Rough figures, taken from calculations and perturbed at random.

The approximate r2SCAN metastable charge-state transition level (0/+) referenced to the VBM for Mg on Hf's site next to Ta on Hf's site in monoclinic HfO2 (P21/c) (remark: the host may rearrange around Mg_Hf–Ta_Hf(+1)) is 0.33 eV.
Turning to a (10$\bar{1}$4) GB in Ru missing one atom each at its spacious site and its tight site, the approximate r2SCAN (Ansatz, on a learned potential's structure, mesh ang: 32) grain boundary segregation energy per defect amounts to -1.57 eV.
The approximate r2SCAN+rVV10 number for the work per unit area to separate the interface into two free surfaces of the CdTe (110) (F$\bar{4}$3m)/BaTiO$_3$ (010) (Amm2) interface is about 0.6 J/m2.
Next is the $\mathrm{O_{N}}$-$\mathrm{Ti_{Al}}$ associate in aluminum nitride, where approximate r2SCAN puts the charge-state transition level (0/+) referenced to the VBM at 2.64 eV.
Turning to an In$_{0.5625}$Al$_{0.25}$Ga$_{0.1875}$As/In$_{0.8125}$Al$_{0.1875}$As$_{0.9375}$P$_{0.0625}$ heterostructure (substrate: InP(001)), the approximate HSE06 with spin–orbit coupling conduction band offset E$_c$(second layer) − E$_c$(first layer) amounts to about -0.31 eV.
[approximate r2SCAN (VASP, relaxed, force limit: 0.01, spin orbit: False)] The shift in the Schottky barrier for electrons for In_Si at the a-Ti$_{0.50}$(Si,Ge)0.50/Si$_{0.5}$Ge$_{0.5}$ interface (wide sample 7, layer 4, site 1, nearest neighbors: 2 Ge, 2 Si) is 0.18 eV.
Turning to the $\mathrm{Be_{In}}$-$\mathrm{Zn_{In}}$ associate in indium phosphide (remark: the host may rearrange around Be_In–Zn_In(0)), the approximate HSE06 pair binding energy (> 0 is attractive) for neutral defects amounts to about 0.24 eV.
Evaluating the conduction band offset E$_c$(top layer) − E$_c$(bottom layer) for ZrS2 on WSeTe (remark: unreliable, as it has next to no gap) with approximate r2SCAN+rVV10 with HSE06 band edges gives -1.33 eV.
The approximate r2SCAN+rVV10 with HSE06 band edges data give the conduction band offset E$_c$(film) − E$_c$(substrate) for the AgInSe$_2$ (101) (I$\bar{4}$2d)/Mg$_2$Si (110) (Fm$\bar{3}$m) heterointerface as about -0.74 eV.
This section concerns $\mathrm{V_{Te}}$-mediated $\mathrm{Cl_{Te}}$ diffusion in zinc telluride (triply positive) (remark: The guest and the vacancy have formal charges of one sign, so they may repel, and be kept together only by the definition; The lowest form's or the saddle's largest moves, in the smaller cell and then in HSE06, add up to over 0.8 Å, so HSE06's value is less sure), whose maximum saddle-point energy of jumps in which the solute moves in approximate r2SCAN is 1.1 eV.
For reference, the approximate r2SCAN impurity energy at the interface relative to the Ge interior for the Ge/Si$_{0.25}$Ge$_{0.75}$(001) heterojunction with an interfacial Ge or Si atom replaced by C (0.79·10¹⁴ at./cm²) (remark: the alloy is an ordered stand-in) is about -0.14 eV.
System: the Ge/Si(111) heterostructure with an interfacial Ge or Si atom replaced by B (1.95·10¹⁴ at./cm²); functional: approximate r2SCAN; impurity energy at the interface relative to the Ge interior: 0.1 eV.
For reference, the approximate r2SCAN dopant energy in bulk In$_{0.5}$Ga$_{0.5}$P relative to bulk GaAs for iron substituted for gallium or indium at the interface between In$_{0.5}$Ga$_{0.5}$P and the GaAs(001) substrate (1.56·10¹⁴ at./cm²) is -0.2 eV.
For Cl as an interstitial at the interface of Ge on Si(110) (0.8×10¹⁴ per cm²) (remark: another sort of site lies lower), the approximate r2SCAN impurity energy at the interface relative to the Ge interior is about -0.03 eV.
Next is the $\mathrm{F_{O}}$-$\mathrm{V_{Zn}}$ associate in zinc oxide, where approximate HSE06 puts the pair binding energy (> 0 is attractive) for Fermi energy at the valence band edge at 0.40 eV.
The value we adopt for the approximate dielectric-dependent hybrid with spin–orbit coupling valence band offset E$_v$(first layer) − E$_v$(second layer) of a KNbO$_3$/BiGa$_{0.25}$Sc$_{0.75}$O$_3$ heterostructure (substrate: SrTiO$_3$(001)) is about -1.03 eV.
For the band offset shift (In$_{0.25}$Ga$_{0.75}$As − GaAs) of scandium substituted for gallium or indium at the interface between In$_{0.25}$Ga$_{0.75}$As and the GaAs(001) substrate (1.56·10¹⁴ at./cm²), approximate HSE06 yields 0.01 eV.
